These calculated values have been blurred a little, so none is exact.

The approximate DFT (r2SCAN) prediction for the energy for P-site substitution in the second In0.5Al0.5P atomic layer with respect to the main interfacial site of the N-on-P substitutional defect at the interface of In0.5Al0.5P on (001)-oriented In0.5Ga0.5P (1.55×10¹⁴ atoms/cm²) is 0.02 eV.
Property: energy with respect to the main interfacial site when replacing Si in the silicon interior; system: gallium occupying germanium or silicon sites at the interface of silicon grown on (001)-oriented Si0.75Ge0.25 (1.66×10¹⁴ atoms/cm²) (remark: the alloy is an ordered stand-in); approximate hybrid DFT (HSE06) value: about 0.10 eV.
The approximate DFT (r2SCAN) energy with respect to the main interfacial site when replacing Ge in the germanium interior for thallium occupying Ge or Si lattice sites at the interface of germanium on (001)-oriented silicon (1.69×10¹⁴ atoms/cm²) is -0.1 eV.
The approximate DFT (r2SCAN) number for the total energy with the impurity replacing Si in the first atomic layer of Si minus that with it at the main interface site of Pb replacing Ge or Si at the interface between Si0.5Ge0.5 and the Si(110) substrate (1.19×10¹⁴ atoms/cm²) (remark: the alloy is an ordered stand-in) is about 0.01 eV.
Within the approximate DFT (r2SCAN) approximation, the energy for As-site substitution in the In0.5Al0.5As interior with respect to the main interfacial site for Bi in place of As at the interface of In0.5Al0.5As on In0.5Ga0.5As(001) (1.44×10¹⁴ per cm²) takes the value about 0.14 eV.
Method: approximate hybrid DFT (HSE06); property: relative energy of an interstitial in bulk silicon (main interface site as zero); structure: Cl as an interstitial at the interface of Ge on Si(110) (1.59×10¹⁴ per cm²) (remark: another sort of site lies lower); value: about 0.11 eV.
Here the energy for As-site substitution in the In0.5Ga0.5As interior with respect to the main interfacial site for N in place of As or P at the interface of In0.5Ga0.5As on InP(001) (1.43×10¹⁴ per cm²) is given by approximate DFT (r2SCAN) as 0.13 eV.
[approximate hybrid DFT (HSE06)] The energy difference ΔE for As-site substitution in the first Al0.25Ga0.75As atomic layer, measured from the main interface site for the O-on-As substitutional defect at the interface of Al0.25Ga0.75As on (001)-oriented GaAs (1.56×10¹⁴ atoms/cm²) is 0.0 eV.
Note that the approximate hybrid DFT (HSE06) energy for Ga-site substitution in the GaAs interior with respect to the main interfacial site for Al replacing Ga or In at the interface of In0.5Ga0.5P grown on GaAs(001) (1.56×10¹⁴ atoms/cm²) is about 0.09 eV.
For Zn replacing Al or In at the interface of In0.5Al0.5As grown on InP(001) (1.43×10¹⁴ atoms/cm²), approximate DFT (r2SCAN) gives the energy for Al-site substitution in the second In0.5Al0.5As atomic layer with respect to the main interfacial site as 0.0 eV.
Checked the approximate hybrid DFT (HSE06) relative energy (Si site in the 3rd Si atomic layer vs. main interface site) for nitrogen occupying Ge or Si lattice sites at the interface of germanium on (001)-oriented silicon (1.69×10¹⁴ atoms/cm²) (remark: another sort of site lies lower) and got 0.00 eV.
What does approximate DFT (r2SCAN) give for the energy difference, interfacial interstitial minus principal interface site of an interstitial F atom at the Si0.5Ge0.5-on-Si(110) interface (1.19×10¹⁴ atoms/cm²) (remark: the alloy is an ordered stand-in)? 0.03 eV.
The entry for the Ge/Si(111) heterojunction with Na incorporated interstitially at the interface (1.95×10¹⁴ atoms/cm²) records the approximate DFT (r2SCAN) relative energy of an interstitial in bulk silicon (main interface site as zero) as 0.24 eV.
Approximate DFT (r2SCAN) puts the energy for In-site substitution in the InP interior with respect to the main interfacial site for B replacing Ga or In at the interface of In0.5Ga0.5As grown on InP(001) (1.43×10¹⁴ atoms/cm²) at about 0.13 eV.
Approximate DFT (r2SCAN) puts the energy difference (As site in the 3rd atomic plane of GaAs minus main interface site) for S in place of As or P at the interface of In0.5Ga0.5P on GaAs(001) (1.56×10¹⁴ per cm²) at about 0.17 eV.
For Sn replacing Al or Ga at the interface of Al0.25Ga0.75N grown on GaN(0001) (2.85×10¹⁴ atoms/cm²), the energy on the Ga site in the fifth atomic layer of GaN relative to the main interface site expected from approximate DFT (r2SCAN) is about 0.03 eV.
Result for Mg replacing Ge or Si at the interface between Si0.5Ge0.5 and the Si(001) substrate (1.69×10¹⁴ atoms/cm²) (remark: the alloy is an ordered stand-in), approximate hybrid DFT (HSE06) level, energy for Si-site substitution in the second Si0.5Ge0.5 atomic layer with respect to the main interfacial site: about -0.1 eV.
